Values estimated by a neural network for known or invented materials (not calculations).

At the ML-r2SCAN level, monoclinic SrCaGeTa4Si7O28 [P21/c, #14] (remark: without LO-TO splitting) shows a highest phonon wavenumber at q = 0 (without LO–TO splitting) of 1170 cm⁻¹.
According to ML-r2SCAN, triclinic TlAg31O16N16S8 [P1, #1] (remark: without LO-TO splitting) has a highest phonon wavenumber at q = 0 (without LO–TO splitting) of 1311 cm⁻¹.
According to ML-r2SCAN+U, SrCu2Ge2O7 [P2/c] (remark: without LO-TO splitting) has a highest phonon wavenumber at q = 0 (without LO–TO splitting) of 856 cm⁻¹.
At the ML-r2SCAN level, rhombohedral KTlSe2 [R-3m, #166] (remark: without LO-TO splitting) shows a highest phonon wavenumber at q = 0 (without LO–TO splitting) of 172 cm⁻¹.
At the ML-r2SCAN level, orthorhombic Rb2Ni3Se4 [Fmmm, #69] (remark: without LO-TO splitting) shows a highest phonon wavenumber at q = 0 (without LO–TO splitting) of 291 cm⁻¹.
At the ML-r2SCAN+rVV10 level, Co2Se3Te [P-3m1] (remark: without LO-TO splitting) shows a highest phonon wavenumber at q = 0 (without LO–TO splitting) of 272 cm⁻¹.
At the ML-r2SCAN+U level, MgNiZrO4 [Pnma] (remark: without LO-TO splitting) shows a highest phonon wavenumber at q = 0 (without LO–TO splitting) of 728 cm⁻¹.
At the ML-r2SCAN level, Na2PuO2Cl4 [C2/m] (remark: without LO-TO splitting) shows a highest phonon wavenumber at q = 0 (without LO–TO splitting) of 937 cm⁻¹.